Predictions of a model fitted to DFT for real and hypothetical materials (not simulated directly).

We ran ML-HSE on InAl₄As₅ (Imm2, #44) and found that its estimated band gap is 2.07 eV.
We ran ML-r2SCAN+rVV10 on AgSn₃Se₄ (Cmmm, #65) and found that its formation energy is -0.37 eV per atom.